formula  symmetry  case  theory  remark  result
junction between In0.0625Al0.4375Ga0.5N and Zn0.875Mg0.125O, pseudomorphic on ZnO(0001)  -  -  ML-HSE06 with spin–orbit coupling  this method failed a lab check  hole barrier from the first layer into the second -0.15 eV
FeTe3O7Cl  P21/c  neutral Te vacancy defect (Vac_Te), in the tellurium-rich limit  ML-r²SCAN  -  formation energy 5.33 eV
Ni2In on Ge(001)  -  -  ML-r2SCAN with HSE06 band edges  this method failed a lab check  electron barrier 0.57 eV
BaZrTe2  P63/mmc  (10-12) surface  ML-r2SCAN+rVV10  -  work function 2.75 eV
61.3Ta2O5-29TiO2-9.7GeO2 glass (mol%)  -  -  ML-r2SCAN+rVV10  a learned potential made the glass  formation energy -3.00 eV/atom
ScNi2Ga contact to SiGe(100)  -  -  ML-r2SCAN with HSE06 band edges  this method failed a lab check  electron barrier 0.39 eV
La7Pt2Zn  P4/mbm  -  ML-r²SCAN  -  formation energy -0.59 eV/atom
Sb9Ge13Se54Te24 glass  -  -  ML-r²SCAN  a learned potential made the glass  static dielectric constant 16.2
WMoSe2S2  P-6m2  substitutional Cl on the Se site (Cl_Se)  ML-r2SCAN+rVV10 with HSE06 band edges  further charges may be stable  transition level above valence band (+1/0) 1.08 eV
Suzuki-type Na6CdCl8  -  substitutional S on the Cl site (S_Cl)  ML-r2SCAN with HSE06 band edges  further charges may be stable  transition level above valence band (+1/0) 1.70 eV
Cr3Ge contact to InGaAs2(110)  -  -  ML-r2SCAN with HSE06 band edges  this method failed a lab check  electron barrier -0.11 eV
Ge26As27Te40Se7 glass  -  -  ML-r2SCAN+D3  a learned potential made the glass  formation energy 0.06 eV/atom